Surrogate-model predictions

Compound  Functional  Remark  Result
Ga(010) on Mo₂C(101)  ML-predicted r2SCAN+rVV10  this method has passed no lab check, and failed one on pairs that react  work of separation (WoS) 3.03 J/m²
P4/mmm TaRu(101) on Fm-3m Al(111)  ML-predicted r2SCAN+rVV10  -  work of interfacial separation 3.57 J/m²
Pnma SrRuO3(010) on F-43m ZnTe(100)  ML-predicted r2SCAN+rVV10  this method failed a lab check: work of separation  work of interfacial separation 0.92 J/m²
Fm-3m Th(110) on Ia-3 Sc2O3(110)  ML-predicted r2SCAN+rVV10  this method failed a lab check: work of separation  work of interfacial separation 2.15 J/m²
fcc Cu(100)/hexagonal Re(10-10)  ML-predicted r2SCAN+rVV10  -  work of interfacial separation 3.97 J/m²
tetragonal TiSb₂(110)/tetragonal KAgO(101)  ML-predicted r2SCAN+rVV10  this method failed a lab check: work of separation  work of interfacial separation 0.93 J/m²
cubic LiCl(100)/tetragonal BaMoO₄(001)  ML-predicted r2SCAN+rVV10  -  work of interfacial separation 0.44 J/m²
Fd-3m HfMo2(111) on P-3m1 PdTe2(0001)  ML-predicted r2SCAN+rVV10  -  work of interfacial separation 2.89 J/m²
Cd(0001) on corundum-structured In₂O₃(0001)  ML-predicted r2SCAN+rVV10  this method failed a lab check: a work of adhesion's change between two substrates  work of separation (WoS) 1.14 J/m²
C15 MgCu₂(110)/TiSi₂(021) [Cmcm]  ML-predicted r2SCAN+rVV10  -  work of interfacial separation 2.77 J/m²
β-PbF₂(110)/monoclinic AlWO₄(20-1)  ML-predicted r2SCAN+rVV10  -  work of interfacial separation 0.37 J/m²
orthorhombic Ti₆Ge₅(110)/bcc Mo(110)  ML-predicted r2SCAN+rVV10  -  work of interfacial separation 4.34 J/m²